Values estimated by a neural network for materials that may not exist (not calculations).

| compound | symmetry | functional | mean electron mass [m_e] |
|---|---|---|---|
| Ga$_6$Ni$_6$O$_{24}$Ta$_3$Ti | Cc | ML-r2SCAN+U | 4.6 |